To the reader: each result here is what a machine-learned model estimates the named functional would give, not a calculation or measurement. Some random noise has been added.

For Ge on Ga's site next to interstitial Al in zinc-blende GaP (F-43m), we find the ML-estimated HSE06 complex binding energy (neutral pair from neutral constituents, energy released on pairing) to be 0.3 eV.
For Yb on Si(110) with an extra Co atom between lattice sites at the interface (remark: an idealized interface), we find the ML-estimated r²SCAN dopant segregation energy (positive if the dopant prefers the semiconductor interior to every interface site) to be -1.86 eV.
In this work, the binding energy Eb (neutral pair from neutral constituents, energy cost of separating the pair) for Cr on Zn's site next to Fe on Zn's site in wurtzite ZnO (P63mc) at the ML-estimated HSE06 level is 0.8 eV.
The entry for a vacancy of Hf next to As on Hf's site in HfO2 (Pca21) records the ML-estimated HSE06 binding energy of the complex (neutral defects, positive if bound) as 4.4 eV.
Within the ML-estimated HSE06 approximation, the association energy for neutral defects (energy cost of separating the pair) for interstitial Co next to interstitial Ni in ZrSiO4 (I41/amd) takes the value 1.1 eV.
Within the ML-estimated HSE06 approximation, the complex binding energy for neutral defects (positive = bound) for interstitial C next to interstitial Cr in zinc-blende GaP (F-43m) takes the value 3.05 eV.
The ML-estimated HSE06 value of the binding energy (positive if they attract) (between neutral defects) for Br on As's site next to Zr on In's site in CuAu-I ordered InGaAs2 (an ordered alloy) is -0.1 eV.
For the interfacial segregation energy (energy at the preferred interface site, taking the semiconductor interior as zero) of Zn occupying one Si site at the buried interface of ZrGe-covered SiGe(100) (remark: an idealized interface), ML-estimated r²SCAN yields -1.0 eV.
System: a single Te vacancy with an adsorbed Ru atom as its nearest neighbour in ML MoTe2; functional: ML-estimated HSE06; binding energy (separated minus paired, all defects neutral): about 2.07 eV.
Estimated binding energy (positive if they attract) (between neutral defects) for the Mo_{i}-C_{O} associate in anatase titania (I4_1/amd, No. 141) (ML-estimated HSE06): 4.7 eV.
Going by ML-estimated HSE06, the E_bind (neutral defects, positive means attraction) for Be on Ge's site next to interstitial O in diamond-cubic Ge (Fd-3m) should be about 0.9 eV.
The value we adopt for the ML-estimated r²SCAN relaxed separation work of α-MoB-type MoB(112) coated with Fe(110), with Cl at a coverage of 0.60 ML at the boundary (remark: not checked against measurements) is 0.12 J m⁻².
Based on ML-estimated r²SCAN, the bulk-to-interface transfer energy (dopant energy at the best interface site minus that in the semiconductor) for an interface between PdH and Ge(110) containing C on a host lattice site (remark: an idealized interface) is estimated at -0.4 eV.
System: the Mg_{Ge}–Ba_{Ge} pair in diamond-cubic germanium (Fd-3m); functional: ML-estimated HSE06; pair binding energy for neutral defects (isolated defects minus complex): about 1.9 eV.
